ML estimates for possibly hypothetical materials (not calculations)

Ge10H17P3PbO2 [P-1]; ML-r2SCAN+rVV10; estimated smallest same-k valence-to-conduction gap with SOC: 2.25 eV
CuMgInF₆ (copper magnesium indium fluoride) [P4₂nm]; ML-HSE; estimated smallest same-k valence-to-conduction gap with SOC: 1.41 eV